Machine-learning estimates, not calculations

| crystal | functional | remark | interface separation energy [J/m²] |
|---|---|---|---|
| W(111) [Pm3̄n]/tetragonal ZrSiSe(001) | ML-estimated r2SCAN+rVV10 | - | 2 |
| cubic Co₂FeAl(100)/orthorhombic Ca₂Ge(001) | ML-estimated r2SCAN+rVV10 | this method failed a lab check: work of separation | 2.4 |